Approximate values from a learned model (not simulated directly).

Formula, Space group, Theory, Index of refraction at 589 nm
GaCoBi2Te6, "Cm, no. 8", ML-r²SCAN+U shifted to the HSE06 gap, 4.61
Bi2HoBa3F15, "Pbcm, no. 57", ML-r²SCAN shifted to the HSE06 gap + SOC, 1.66
Co3OCl5, "P-1, no. 2", ML-r²SCAN+U shifted to the HSE06 gap, 2.26
Co7H10CuO10, "P-1, no. 2", ML-r²SCAN+rVV10 shifted to the HSE06 gap, 1.94
TaTl3Po4, "I-43m, no. 217", ML-r²SCAN shifted to the HSE06 gap + SOC, 4.35
HgH11C14S2O8, "P-1, no. 2", ML-r²SCAN+rVV10 shifted to the HSE06 gap, 1.92
Cs2ThI2Cl4, I4/mmm, ML-r²SCAN shifted to the HSE06 gap + SOC, 1.83
Bi3LiS5, "C2/m, no. 12", ML-r²SCAN shifted to the HSE06 gap + SOC, 4.41
TlAlSe2, P-3m1, ML-r²SCAN shifted to the HSE06 gap, 3.10
C24H26N4Ti2O16, "P-1, no. 2", ML-r²SCAN+rVV10 shifted to the HSE06 gap, 1.83
InLiCl4, "P2/m, no. 10", ML-r²SCAN+rVV10 shifted to the HSE06 gap, 1.82
Sr2SiS4, "Ama2, no. 40", ML-r²SCAN+rVV10 shifted to the HSE06 gap, 2.20